Estimates from a network trained on simulations for real and hypothetical materials (not simulated directly)

[ML-r2SCAN] ZnCa2Ba [Immm], (103) slab: specific surface energy = 0.46 J/m2
[ML-r2SCAN] Ga6CoLa [P42mc]: shear elastic modulus = 44.7 GPa